Surrogate-model predictions

HfO2 in Pca21, Ca on Hf's site next to La on Hf's site by ML-predicted DFT-HSE06 → Eb (> 0 is attractive) for Ca_Hf⁰ + La_Hf⁻¹ → (Ca_Hf-La_Hf)⁻¹ 0.47 eV
alpha-quartz silicon(IV) oxide in #154, defect pair of a F-on-O substitution and the Na interstitial by ML-DFT-HSE06 → Eb (> 0 is attractive) for F_O⁺¹ + Naᵢ⁺¹ → (F_O-Naᵢ)⁺² -1.07 eV
zinc-blende ZnS, defect pair of a C-on-Zn substitution and a Ga-on-Zn substitution by estimated DFT-HSE06 → Eb (> 0 is attractive) for neutral pair from neutral constituents 1.03 eV
ZB gallium monoarsenide, defect pair of a F-on-As substitution and a S-on-As substitution by ML-estimated DFT-HSE06 → Eb (> 0 is attractive) for Fermi energy at mid-gap 0.38 eV
hafnium zirconate (HfZrO₄) in #7, defect pair of a N-on-O substitution and an Y-on-Zr substitution, ordered alloy phase by ML-predicted DFT-HSE06 → Eb (> 0 is attractive) for Fermi energy at mid-gap -0.38 eV
monoclinic zirconium(IV) oxide in #14, defect pair of a C-on-Zr substitution and a La-on-Zr substitution by ML-estimated DFT-HSE06 → Eb (> 0 is attractive) for C_Zr⁰ + La_Zr⁻¹ → (C_Zr-La_Zr)⁻¹ 0.96 eV
α-germanium, defect pair of P on a lattice site and the K interstitial by ML-DFT-HSE06 → Eb (> 0 is attractive) for neutral pair from neutral constituents 0.13 eV
ordered zinc-blende InGaAs₂, diffusion of interstitial He, q=+2 by ML-DFT-HSE06 → migration barrier 0.78 eV
hexagonal boron nitride, defect pair of an Y-on-B substitution and the Cr interstitial by surrogate DFT-HSE06 (remark: shallow levels aren't counted) → (+1/+2) thermodynamic transition level above the valence band edge 1.82 eV
diamond-cubic carbon, diffusion of interstitial S, q=+1 by ML-estimated DFT-r2SCAN → migration barrier 2.16 eV
θ-aluminum(III) oxide in #12, defect pair of a Ca-on-Al substitution and a Hf-on-Al substitution by ML-predicted DFT-HSE06 → Eb (> 0 is attractive) for Ca_Al⁻¹ + Hf_Al⁰ → (Ca_Al-Hf_Al)⁻¹ 0.22 eV
2H-moly disulfide in #194, defect pair of a P-on-S substitution and a Zr-on-Mo substitution by ML-DFT-HSE06 (remark: shallow levels aren't counted) → (-3/-2) thermodynamic transition level above the valence band edge 0.81 eV
wurtzite gallium mononitride, defect pair of a Ti-on-Ga substitution and the Li interstitial by ML-predicted DFT-HSE06 (remark: shallow levels aren't counted) → (+1/+2) thermodynamic transition level below the conduction band edge 0.88 eV
4H-SiC in P63mc, Cl on C's site next to Lu on Si's site by ML-DFT-HSE06 → Eb (> 0 is attractive) for Cl_C⁺¹ + Lu_Si⁻¹ → (Cl_C-Lu_Si)⁰ 1.47 eV
tetragonal rutile tin(IV) oxide, defect pair of a Hf-on-Sn substitution and a Zn-on-Sn substitution by estimated DFT-HSE06 (remark: shallow levels aren't counted) → (-2/-1) thermodynamic transition level above the valence band edge 1.43 eV
zinc-blende gallium(III) antimonide, defect pair of a Be-on-Ga substitution and a P-on-Sb substitution by estimated DFT-HSE06 → Eb (> 0 is attractive) for neutral pair from neutral constituents -0.04 eV
orthorhombic disilicon dinitride oxide, diffusion of interstitial Mo, q=+1 by ML-estimated DFT-HSE06 → migration barrier 0.54 eV
zinc-blende indium monophosphide, defect pair of a Cl-on-P substitution and a Li-on-In substitution by ML-DFT-HSE06 → Eb (> 0 is attractive) for Cl_P⁺² + Li_In⁻² → (Cl_P-Li_In)⁰ 1.91 eV
InGaZnO4 in P2/m, Hf on In's site next to Na on Ga's site, an ordered alloy by surrogate DFT-HSE06 → Eb (> 0 is attractive) for Fermi energy at the conduction band edge 0.78 eV
diamond cubic Si in Fd-3m, interstitial Ni next to interstitial Ni by surrogate DFT-HSE06 → Eb (> 0 is attractive) for Fermi energy at the valence band edge 0.12 eV
zinc-blende gallium monophosphide, defect pair of an As-on-P substitution and a Lu-on-Ga substitution by ML-DFT-HSE06 → Eb (> 0 is attractive) for neutral pair from neutral constituents -0.05 eV
2H-WS2 in P63/mmc, In on W's site next to Mn on W's site by ML-predicted DFT-HSE06 (remark: shallow levels aren't counted) → (-2/-1) thermodynamic transition level above the valence band edge 1.12 eV
β-trisilicon tetranitride in #176, defect pair of a B-on-Si substitution and the Na interstitial by surrogate DFT-HSE06 → Eb (> 0 is attractive) for Fermi energy at the conduction band edge -0.03 eV
hexagonal La2O3 in P-3m1, Mg on La's site next to Zr on La's site by ML-estimated DFT-HSE06 (remark: shallow levels aren't counted) → (0/+2) thermodynamic transition level above the valence band edge 0.74 eV
red copper oxide (Cu₂O) in #224, defect pair of a Cd-on-Cu substitution and a missing O atom by estimated DFT-HSE06 → Eb (> 0 is attractive) for neutral pair from neutral constituents 0.58 eV
bulk 2H-tungsten(IV) selenide, diffusion of interstitial Ga, q=+3 by surrogate DFT-r2SCAN → migration barrier 1.22 eV
alpha-quartz GeO2 in P3121, S on O's site next to interstitial H by ML-estimated DFT-HSE06 (remark: shallow levels aren't counted) → (+1/+3) thermodynamic transition level above the valence band edge 0.77 eV
monoclinic gallium sesquioxide, defect pair of a P-on-Ga substitution and a Zn-on-Ga substitution by ML-DFT-HSE06 (remark: shallow levels aren't counted) → (+1/+2) thermodynamic transition level above the valence band edge 0.39 eV
ceria (ceric oxide) in #225, defect pair of a C-on-O substitution and a Mn-on-Ce substitution by ML-estimated DFT-HSE06 → Eb (> 0 is attractive) for neutral pair from neutral constituents 3.12 eV
bromellite (beryllium monoxide), defect pair of an As-on-Be substitution and a F-on-O substitution by ML-predicted DFT-HSE06 (remark: shallow levels aren't counted) → (-2/0) thermodynamic transition level above the valence band edge 7.32 eV
HfSiO4 in I41/amd, Y on Hf's site next to interstitial Ni by surrogate DFT-HSE06 (remark: shallow levels aren't counted) → (0/+1) thermodynamic transition level above the valence band edge 2.91 eV
w-aluminium nitride, defect pair of an O-on-N substitution and the Na interstitial by ML-estimated DFT-HSE06 → Eb (> 0 is attractive) for O_N⁻¹ + Naᵢ⁺¹ → (O_N-Naᵢ)⁰ 1.39 eV